ML estimates for possibly hypothetical materials (not first-principles results)

* Ru(0001)/orthorhombic perovskite-structured LaInO$_{3}$(001): ML-r2SCAN+rVV10 (remark: this method failed a lab check) interface separation energy 2.11 J m-2
* Mo(110)/rock salt-structured BaO(001): ML-r2SCAN+rVV10 (remark: this method failed a lab check) interface separation energy 1.18 J m-2
* AgMg(110)/lithiophosphate-structured Li$_{3}$PO$_{4}$(110): ML-r2SCAN+rVV10 (remark: this method failed a lab check) interface separation energy 0.46 J m-2
* Os(0001)/bixbyite-structured Y$_{2}$O$_{3}$(110): ML-r2SCAN+rVV10 (remark: this method failed a lab check) interface separation energy 1.46 J m-2